Estimated by a model fitted to DFT

monoclinic Ga2O3, Ca-F pair (Ca_Ga–F_i) by ML-predicted HSE06 (remark: shallow levels aren't counted) -> donor ionization energy (0/+1) 3.71 eV